Estimates for ideal, clean interfaces

Task: estimate the ML-r²SCAN+rVV10 result for P63/mmc ZrNi3(10-10) on a P-421m BaSe3(100) substrate (remark: this method failed a lab check: work of separation).
Answer: work of interfacial separation 2.69 J/m^2

Task: estimate the ML-r²SCAN+rVV10 result for Pa-3 FeS2(100) on a P-4m2 Ga2AsP(001) [zincblende (100)] substrate.
Answer: work of interfacial separation 1.25 J/m^2

Task: estimate the ML-r²SCAN+rVV10 result for Ibam Ti6Ge5(010) on a P63/mmc TlInS2(10-10) substrate (remark: this method failed a lab check: work of separation).
Answer: work of interfacial separation 1.16 J/m^2

Q: What does ML-r²SCAN+rVV10 give for Fd-3m NdMg2(110) on a C2/m CoGe(100) substrate?
A: The work of interfacial separation is 2.91 J/m^2.

Q: What does ML-r²SCAN+rVV10 give for Fd-3m LaRu2(100) on a P63/mcm Zr5Si3(10-10) substrate?
A: The work of interfacial separation is 3.63 J/m^2.

Q: What does ML-r²SCAN+rVV10 give for Fm-3m Na2O(110) on a R-3c LaAlO3(10-14) substrate?
A: The work of interfacial separation is 1.24 J/m^2.

Q: What does ML-r²SCAN+rVV10 give for P63/mmc Be(0001) on a C2/c Ba2ZnO3(010) substrate (remark: this method failed a lab check: work of separation)?
A: The work of interfacial separation is 0.65 J/m^2.

Q: What does ML-r²SCAN+rVV10 give for Pm-3m MgAu(111) on a F-43m LiZnP(110) substrate (remark: this method failed a lab check: work of separation)?
A: The work of interfacial separation is 1.26 J/m^2.